# Approximate values from a learned model for known or invented materials (not simulated directly)

Calculations on MgIn2F4 (space group C2/c, monoclinic) with ML-r2SCAN meta-GGA yield a predicted bandgap of 1.56 eV.
With ML-r2SCAN meta-GGA, we obtain for Pt2Sn (space group Cmme, orthorhombic) a predicted bandgap of 0.00 eV.